{"formula": "Ba2LaOsO6", "sg": "Fm-3m, #225", "xc": "ML-r2SCAN and HSE06", "highest polar longitudinal frequency [cm-1]": 716}
{"formula": "thorium nitride chloride", "sg": "P4/nmm, #129", "xc": "ML-r2SCAN+rVV10 shifted to the HSE06 gap", "refractive index at 589 nm (across c)": 2.43}
{"formula": "YWN3", "sg": "C2/c", "case": "at 300 K", "xc": "ML-r²SCAN", "isochoric heat capacity [MJ/(m³ K)]": 1.99}
{"formula": "MnSn2F11", "sg": "C2, #5", "xc": "ML-r2SCAN+U shifted to the HSE06 gap", "Abbe number": 26.8}
{"formula": "KMoS2", "sg": "C2/c", "xc": "ML-r2SCAN+rVV10", "volume [Å³ per atom]": 22.2}
{"formula": "LiZn3Ag2Br9", "sg": "C2/c, #15", "xc": "ML-r2SCAN+rVV10 shifted to the HSE06 gap", "onset of direct absorption at 10 per μm [eV]": 5.00}
{"formula": "TiCoGa5", "sg": "I4/mmm", "xc": "ML-r²SCAN", "resistivity times mean free path along best axis [×10⁻¹⁶ Ω m²]": 12.2}
{"formula": "LuRh4Pd4", "sg": "P4_2/nmc, #137", "xc": "ML-r²SCAN", "colour CIELAB (L*)": 84.8}